Predictions of a model fitted to DFT for real and hypothetical materials.

[ML-r²SCAN with HSE06 band edges] Sr2O(SiAs2) (R-3m), arsenic monovacancy (V_As) (remark: further charges may be stable): (−/0) thermodynamic transition level above the valence band edge = 1.46 eV
[ML-r²SCAN+rVV10 with HSE06 band edges] Cd2AsCl2 (P21/c), niobium replacing chlorine (Nb_Cl) (remark: further charges may be stable): (−/0) thermodynamic transition level above the valence band edge = 0.76 eV